Within ML-r2SCAN meta-GGA, the (130) face of WPtNbMg3 (space group #35) is found to have a surface energy per unit area of 1.54 J/m2. The (110) surface of Cs2SeS (space group Fmmm) was studied in ML-r2SCAN+rVV10, where its surface energy per unit area equals 0.24 J/m2. The (10-17) face of Ge5SSe4 (space group #160) was studied in ML-r2SCAN+rVV10, where its surface energy per unit area equals 0.38 J/m2. The (10-10) face of Pd2NiTe6 (space group #162) was studied in ML-r2SCAN+rVV10, where its surface energy per unit area equals 0.55 J/m2. Within ML-r2SCAN meta-GGA, the (11-1) face of Pd2Sr5 (space group #15) is found to have a surface energy per unit area of 0.48 J/m2. Within ML-r2SCAN+rVV10, the (21-30) face of Ti6Ba6S13 (space group #176) is found to have a surface energy per unit area of 0.77 J/m2. Within ML-r2SCAN meta-GGA, the (111) surface of TiIr4Ge8 (space group I4/mmm) is found to have a surface energy per unit area of 0.99 J/m2. The (221) face of AgSi3 (space group #221) was studied in ML-r2SCAN meta-GGA, where its surface energy per unit area equals 0.55 J/m2. Within ML-r2SCAN meta-GGA, the (111) face of Sn2Au5Mn3 (space group #115) is found to have a surface energy per unit area of 0.85 J/m2. Within ML-r2SCAN meta-GGA, the (201) face of ZrSrF6 (space group #67) is found to have a surface energy per unit area of 0.46 J/m2. The (11-1) surface of YAl7O12 (space group Pc) was studied in ML-r2SCAN meta-GGA, where its surface energy per unit area equals 1.63 J/m2. The (01-13) face of Au8Sc7LaGe8 (space group #156) was studied in ML-r2SCAN meta-GGA, where its surface energy per unit area equals 1.25 J/m2.